compound; symmetry; case; theory; remark; result
amorphous Si0.19Te0.17Se0.64; -; -; an ML model of a learned potential; -; ρ_mass 3.86 g/cm^3
LiCuSiAsSe3; Pca21; -; ML-r2SCAN+rVV10; -; effective mass of holes 1.61 m_e
Ce2CoRu3S4; P-6m2; neutral missing cerium atom, Ce-rich conditions; ML-r2SCAN; -; formation enthalpy 4.66 eV
Ti3Pd4RuRh9Au3; Pmmm; -; ML-r2SCAN; -; formation enthalpy -0.34 eV/atom
CaMg3SiN4; I41/a; Al on Si's site; ML-r2SCAN with HSE06 band edges; further charges may be stable; ε(0/-) − Ev 0.70 eV
amorphous zirconium potassium oxynitride (K/(Zr+K) = 0.22, N/(N+O) = 0.41); -; -; ML-r2SCAN+rVV10; a learned potential made the glass; formation energy E_f -2.63 eV/atom
amorphous Al54Sc26Ge20 oxide; -; -; an ML model of a learned potential; -; ρ_mass 3.38 g/cm^3
MnSn7O16; R-3; neutral missing tin atom, Sn-rich conditions; ML-r2SCAN; -; formation enthalpy 11.38 eV
amorphous Si0.1As0.15Sb0.22S0.53; -; -; ML-r2SCAN+D3; a learned potential made the glass; energy of formation -0.27 eV/atom
Si0.21875Ge0.78125/Si0.71875Ge0.28125 on InAs(110); -; -; ML-HSE06 + SOC; this method failed a lab check; electron barrier from Si0.21875Ge0.78125 into Si0.71875Ge0.28125 -0.02 eV
amorphous Pb0.39As0.13Sb0.15Se0.33; -; -; ML-r2SCAN; a learned potential made the glass; static k value 32.5
bilayer of BiSeI; -; -; ML-r2SCAN+rVV10; this method failed a lab check; separation work 0.235 J m⁻²
Ba8RhPtAg2; P2/m; -; ML-r2SCAN; -; plasma frequency ωp 1.88 eV
LaSbTe3; P-31m; -; ML-r2SCANh; -; optical permittivity ε_opt 12.2
Sc2ZrInP2S2; R-3m; -; ML-r2SCAN; -; plasma frequency ωp 3.27 eV
AgMg(InS3)2; P-1; -; ML-r2SCAN; without LO-TO splitting; highest Γ-point phonon frequency 400 1/cm
amorphous silicon magnesium oxynitride (Mg/(Si+Mg) = 0.32, N/(N+O) = 0.34); -; -; ML-r2SCAN with HSE06's shift; "a learned potential made the glass; this method failed a lab check"; estimated optical band gap (Tauc) 5.29 eV
SrGeBr4; C2; -; ML-HSE06; -; estimated bandgap energy 3.56 eV
Cd3Co/a-HfO2 interface; -; -; ML-r2SCAN; "a learned potential made the glass; this method failed a lab check"; EWF 3.81 eV
cubic ZrRh3(111) with a body-centered cubic Li(100) overlayer; -; -; ML-r2SCAN+rVV10; this method failed a lab check; interface separation energy 2.37 J m⁻²
orthorhombic CdP2(100)/hexagonal MoSe2(0001) heterojunction; -; -; ML-r2SCAN+rVV10 with HSE06 band edges; -; hole barrier from CdP2 into MoSe2 0.39 eV
alpha-SrTa2O6; -; Sr_Ta + Ta_Sr antisite pair, charge: 0; ML-r2SCAN; -; E_f (close antisite pair) 5.57 eV
orthorhombic Ba5Sb4(001)/tetragonal Ba4Sb2O(001) heterojunction; -; -; ML-r2SCAN+rVV10 with HSE06 band edges; -; hole barrier from Ba5Sb4 into Ba4Sb2O 0.23 eV
C6H10O6; C2; -; ML-r2SCAN; -; electronic part of the relative permittivity at the r²SCAN level 2.41
VWO5; Pmn21; -; ML-r2SCAN+U+rVV10; -; modulus of rigidity (G) 62 GPa
Ba2BeO3; P-1; -; ML-r2SCAN; without LO-TO splitting; highest Γ-point phonon frequency 869 1/cm
ThCu4Li; Cmmm; -; ML-LDA; -; modulus of rigidity (G) 42.4 GPa
Cu2In2Te3S; C2; -; ML-r2SCAN+rVV10; -; κL (avg., isotopically pure, 300 K, r2SCAN-BTE) 5.8 W m⁻¹ K⁻¹
amorphous Si0.51S0.49; -; -; ML-r2SCAN+D3; a learned potential made the glass; energy of formation -0.42 eV/atom
Li4ZnN2; Immm; -; ML-r2SCAN; -; K0 66 GPa
Cu(111) deposited on Sc2O3(110); -; -; ML-r2SCAN+rVV10 with HSE06 band edges; -; Schottky barrier height for electrons 2.40 eV
BeZnSi2As4; I-4; O on As's site; ML-HSE06; further charges may be stable; ε(0/-) − Ev 0.86 eV